We used a machine-learned model to estimate what the named method would give for every value below; these are not calculations or measurements. Some random noise has been added.

Checked the ML-predicted r2SCAN+rVV10 work of separation for the Cd(0001)-on-B-terminated AlB2(0001) interface carrying a sheet density of 1.3e15 silicon atoms per cm² (remark: this method has passed no lab check, and failed one on pairs that react) and got 0.97 J/m^2.
Based on ML-predicted DFT-HSE06, the interstitial trapping energy for the complex formed when one aluminum atom in an interstitial position joins a vacancy decorated with four Sb on adjacent substitutional sites in diamond-cubic Ge (remark: all defects neutral) is estimated at 2.9 eV.
The value we adopt for the ML-predicted DFT-r2SCAN relaxed work of adhesion of the interface between Sc(0001) and VB(111) containing 12.6 oxygen atoms per square nanometre (remark: not checked against measurements) is about 2.19 J/m^2.
If you need the film-substrate work of separation (including relaxation, with the impurity remaining on the surface where it is more stable) for the Ir(111)/Sr-terminated SrHfO3(010) interface after the addition of chlorine at a dose of 2.0e14 cm^-2 (remark: this method failed a lab check: a work of adhesion's change between two substrates), ML-predicted r2SCAN+rVV10 gives 0.7 J/m^2.
Applied to one zinc atom in an interstitial position held at a cluster of two Al substituted next to a vacancy in diamond cubic Si (Fd-3m), ML-predicted DFT-HSE06 gives the trapping energy (energy released when the neutral cluster binds one more neutral interstitial) as 3.38 eV.
ML-predicted r2SCAN+rVV10 puts the relaxed work of separation for Ag(001) on MoB2(10-14) with an amount of silicon equivalent to 1 ML between them (remark: this method has passed no lab check, and failed one on pairs that react) at 1.9 J/m^2.
For the Na_i–Ru_i pair in 2H-WS2 (#194), ML-predicted DFT-HSE06 gives the pair binding energy for neutral pair from neutral constituents (positive = bound) as about 0.85 eV.
The entry for In on Ge's site next to interstitial N in diamond-cubic Ge (Fd-3m) records the ML-predicted DFT-HSE06 association energy (neutral pair from neutral constituents, positive if bound) as 0.9 eV.
Using ML-predicted DFT-r2SCAN, we find that the segregation energy for the H_i defect at the plane of contact between W and Si(110) (remark: an idealized interface) is about -1.4 eV.
The ML-predicted DFT-r2SCAN result for the relaxed separation energy per unit area of a layer of Ru(0001) on a substrate of BaO-terminated BaZrO3(001) with hydrogen at 13.3 atoms per nm² sandwiched between them (remark: not checked against measurements) is about 0.7 J/m^2.
Estimated neutral-pair binding energy for the nearest-neighbour configuration of a single carbon adatom and a single tellurium atom replacing S in ML WS2 (ML-predicted DFT-HSE06): -1.31 eV.
Question: For an interstitial sulfur atom held at a vacancy decorated with two S on adjacent substitutional sites in Si, what is the capture energy (drop in energy on adding one neutral interstitial to the neutral cluster) in ML-predicted DFT-HSE06? Answer: 4.3 eV.
Within the ML-predicted DFT-HSE06 approximation, the stepwise interstitial binding energy for the complex formed when the manganese interstitial joins the vacancy-centred PV cluster in diamond cubic Si (remark: all defects neutral) takes the value 3.7 eV.
If you need the pair binding energy (positive means attraction) for neutral pair from neutral constituents for the complex formed by vanadium at an interstitial site and Ga on the Ge site in zinc-blende Si₀.₅Ge₀.₅ (F4̄3m, chemically ordered alloy), ML-predicted DFT-HSE06 gives 1.4 eV.
Result for the La (fcc)/Si(110) heterointerface hosting sulfur occupying one Si site (remark: an idealized interface), ML-predicted DFT-r2SCAN level, interfacial segregation energy: -4.4 eV.
In this work, the capture energy (drop in energy on adding one neutral interstitial to the neutral cluster) for the complex formed when an extra zinc atom between lattice sites joins the Al3V cluster in diamond-cubic Ge (Fd-3m) at the ML-predicted DFT-HSE06 level is about 2.7 eV.
System: diamond-cubic germanium containing one zinc atom in an interstitial position attached to the dopant-decorated vacancy C2V; functional: ML-predicted DFT-HSE06; neutral-interstitial binding energy: about 4.9 eV.
The short answer is that the ML-predicted DFT-HSE06 complex binding energy (energy cost of separating the pair) for neutral defects for the Zn_Si-Nb_Si associate in zinc-blende Si0.5Ge0.5 (an ordered alloy) is 1.1 eV.
